Approximate values from a learned model for materials that may not exist (not calculations)

Calculations on amorphous Te-Se-Ge (27 at.% Se and 10 at.% Ge, balance Te) with an ML model of a learned potential yield a ρ of 5.18 g/cm^3.
Calculations on amorphous Si86Y14 oxynitride with 17% N with an ML model of a learned potential yield a ρ of 2.79 g/cm^3.
With an ML model of a learned potential, we obtain for amorphous Se-Si (7 at.% Si, balance Se) a ρ of 3.86 g/cm^3.
Calculations on amorphous tantalum silicon oxide (Ta0.68Si0.32O2.34) with an ML model of a learned potential yield a ρ of 5.21 g/cm^3.
Calculations on amorphous SiMgON (25 at.% Si, 18.1 at.% Mg, 34.1 at.% O and 22.7 at.% N) with an ML model of a learned potential yield a ρ of 2.78 g/cm^3.
With an ML model of a learned potential, we obtain for amorphous Se-Si-Ga-As-Te (19 at.% Si, 15 at.% Ga, 14 at.% As and 11 at.% Te, balance Se) a ρ of 4.06 g/cm^3.
With an ML model of a learned potential, we obtain for amorphous SiLaON (29.9 at.% Si, 5.3 at.% La, 59 at.% O and 5.8 at.% N) a ρ of 2.94 g/cm^3.
With an ML model of a learned potential, we obtain for amorphous As-S-Te-Si (37 at.% S, 15 at.% Te and 6 at.% Si, balance As) a ρ of 3.64 g/cm^3.